A fitted model's guesses:

Calculations on NdZrZn$_8$Au$_3$ intermetallic (space group C2/m, #12) with ML-r2SCAN yield a plasma energy ħω_p of 3.9 eV.
With ML-HSE06 with spin–orbit coupling, we obtain for Zn0.375Cd0.625Se/Hg0.6875Cd0.3125S0.125Se0.0625Te0.8125 on In0.0625Ga0.9375As(001) (remark: this method failed a lab check) a conduction band offset ΔE$_c$ (positive if lower in Zn$_{0.375}$Cd$_{0.625}$Se) of -0.5 eV.
Calculations on palladium platinum telluride (PdPtTe$_3$) (space group P2$_1$/m, #11) with ML-HSE06 yield a predicted VBM–CBM gap of 0.0 eV.
With ML-r2SCAN, we obtain for Sr$_3$In$_3$Fe$_3$Ge$_2$OsO$_{18}$ (space group R3m, #160) a modulus of elasticity in shear of 58 GPa.
Calculations on SnHg2Se3S3O6 (space group P21/m) with ML-r2SCAN+rVV10 yield a formation energy from the elements of -0.8 eV per atom.
Calculations on a TiB$_2$/In$_2$AsP(001) stack with ML-r2SCAN yield an interfacial energy per unit area (γ$_{int}$) of 2.0 J/m^2.
With ML-r2SCAN+rVV10, we obtain for amorphous Sb63S37 oxynitride with 25% N (remark: a learned potential made the glass) a formation energy per atom (E$_{form}$) of -1.4 eV per atom.
Calculations on Ca2NiTiO6 (space group R-3) with ML-r2SCAN+U yield an electron effective mass m* of 0.7 m_e.
Calculations on the (010) face of magnesium titanium tin selenide (Mg$_2$TiSn$_2$Se$_8$) (space group P2$_1$2$_1$2$_1$, #19) with ML-r2SCAN yield an E$_{vac}$ − E$_{VBM}$ of 6.1 eV.
Calculations on thulium ruthenium silicide (TmRu$_2$Si$_2$) (space group R3m, #160) with ML-r2SCAN yield a bulk modulus K of 163 GPa.
Calculations on the (101) face of SrRh intermetallic (space group Pnma, #62) with ML-BEEF-vdW, on RPBE's structures yield an OOH adsorption energy (BEEF-vdW) of 1.4 eV.
With ML-r2SCAN+rVV10 with HSE06 band edges, we obtain for a Li$_3$TaO$_4$(001)/BeSe(110) stack a valence band offset ΔE$_v$ (positive if lower in BeSe) of -2.9 eV.